Surrogate-model predictions

crystal & symmetry & system & functional & result \\
\hline
indium phosphide (InP) & - & As_In-Ti_In pair & ML-DFT-HSE06 & binding energy (positive if they attract) (As_In(+1) + Ti_In(+1) → As_In–Ti_In(+2)) -0.16 eV \\
gallium phosphide (GaP) & - & C_Ga-Ge_Ga pair & surrogate DFT-HSE06 & binding energy (positive if they attract) (C_Ga(-1) + Ge_Ga(+1) → C_Ga–Ge_Ga(0)) 0.56 eV \\
alpha-quartz SiO₂ & - & Se_O-Sr_Si pair & ML-DFT-HSE06 & binding energy (positive if they attract) (Se_O(0) + Sr_Si(0) → Se_O–Sr_Si(0)) 3.71 eV \\
β-Ga2O3 & C2/m & Y on Ga's site next to interstitial Li & ML-estimated DFT-HSE06 & binding energy (positive if they attract) (between neutral defects) 0.07 eV \\
aluminum nitride (AlN) & - & Sc_Al-Crᵢ pair & ML-predicted DFT-HSE06 & binding energy (positive if they attract) (Sc_Al(0) + Cr_i(0) → Sc_Al–Cr_i(0)) 0.58 eV \\
monoclinic indium gallium zinc oxide (InGaZnO₄) & P2/m, no. 10 & Zr_In-Feᵢ pair, an ordered alloy & ML-DFT-HSE06 & binding energy (positive if they attract) (Zr_In(+1) + Fe_i(0) → Zr_In–Fe_i(+1)) 0.1 eV \\
sapphire (Al₂O₃) & - & Ta_Al-Zn_Al pair & estimated DFT-HSE06 & binding energy (positive if they attract) (Ta_Al(-2) + Zn_Al(-1) → Ta_Al–Zn_Al(-3)) -0.48 eV \\
4H-SiC & P6₃mc, no. 186 & F_Si-v_Si pair & estimated DFT-HSE06 & binding energy (positive if they attract) (F_Si(-1) + v_Si(-1) → F_Si–v_Si(-2)) 2.09 eV \\
gallium nitride (GaN) & - & As_Ga-Zn_Ga pair & ML-predicted DFT-HSE06 & binding energy (positive if they attract) (between neutral defects) 2.7 eV \\
anatase (TiO₂) & - & As_O-Clᵢ pair & ML-DFT-HSE06 & binding energy (positive if they attract) (As_O(-1) + Cl_i(0) → As_O–Cl_i(-1)) 0.36 eV \\
Si & - & Feᵢ-Mnᵢ pair & ML-estimated DFT-HSE06 & binding energy (positive if they attract) (Fe_i(+1) + Mn_i(+1) → Fe_i–Mn_i(+2)) 0.24 eV \\
α-quartz GeO2 & P3121 & vacancy of O next to interstitial Co & ML-DFT-HSE06 & binding energy (positive if they attract) (Fermi level at the host's own trapped hole's level) -3.07 eV \\